Estimates, from a fitted model

# ML-estimated highest optical phonon frequency [cm-1]; ML-estimated volume per atom [Å³]; ML-estimated linear thermal expansion coefficient [10⁻⁶/K]; ML-estimated formation enthalpy [eV per atom]
Sr₂Fe₀.₆₄Hg₀.₃₆TeO₆ 752 13.03 9.7 -2.2
Ca4Mn3Ag3PdO18 806 13.13 13.7 -1.6
Ca2CrO5 926 14.13 13.8 -2.7
Ba₃HS₃Cl 1031 27.5 18.4 -2.1
Zr₀.₀₄Ti₀.₉₆O₂ 829 10.73 7.1 -3.3
NTe 937 19.72 27.3 0.66
LiK₃TiO₄ 795 16.63 23.6 -2.4
MnFe₂Se₄ 264 19.18 20.7 -0.48